Estimates, from a fitted model

Columns: ML-estimated formation enthalpy per atom [eV atom⁻¹]; ML-estimated volume per atom [Å^3]; ML-estimated shear modulus [GPa]
CaNi: -0.10, 21.7, 21.7
Fe2Se3: -0.35, 18.20, 18.4
NbAsO4: -2.20, 13.21, 35.9
Br3Cu: -0.39, 28.0, 6.5
K8Ga2Si2SO10: -2.32, 17.50, 21.3
CoTi2O2(PO4)2: -2.69, 11.50, 55
HfCo3: -0.31, 12.90, 62
Mn4I11: -0.65, 36.4, 8.3
O5Cl4: -0.07, 18.78, 5.9
AuO: -0.02, 14.35, 22.4
WMn2: 0.00, 12.79, 118
NiI: -0.23, 23.9, 13.5
Mn(PrS2)2: -2.00, 22.5, 32.7
VO5: -1.32, 14.09, 13.5
Cs3KW2O8: -2.36, 21.5, 10.7
Cs4CuCl6: -1.87, 34.1, 6.0
PtAs3O9: -1.21, 11.20, 67
Cd(HS)2: -0.39, 18.09, 9.3
Rh0.71Ni2.29Sn2S2: -0.47, 16.28, 46.0
HfAl1.55Zn1.45: -0.45, 16.57, 76
La2Rh17: -0.17, 15.94, 89
GaCo3: -0.17, 11.72, 60
KTmO2: -3.14, 15.56, 57
Rb6La3Al5O15: -3.03, 16.62, 36.7